Estimated by a model fitted to DFT

When a cubic SrHg (100)/tetragonal tungsten monoboride (001) stack is calculated with surrogate r²SCAN+rVV10, the ideal work of separation (W$_{sep}$) is 2.25 J/m².
When a tetragonal tetrapalladium sulfide (110)/tetragonal iron platinum (001) stack is calculated with surrogate r²SCAN+rVV10, the ideal work of separation (W$_{sep}$) is 4.14 J/m².